Estimates, from a fitted model

Columns: ML-estimated modulus of compression [gigapascals]; ML-estimated Youngs modulus [GPa]; ML-estimated formation enthalpy [eV atom⁻¹]; ML-estimated thermal conductivity [W/mK]
cubic MnRh₂ [Fd3̄m], 184 220 -0.24 37.6
Ir0.09Ru0.91, 321 490 0.01 78
SmBi₂S₄I, 41.6 53 -0.96 0.57
NdGdO₃, 141 170 -3.76 2.09
Cr₂Ga, 156 240 -0.06 9.4
Rh₂B₃, 261 290 -0.29 40.0
NdMnAsO₀.₈₈F₀.₁₂, 75 100 -2.06 4.08
PrTeO3, 90 100 -2.49 1.77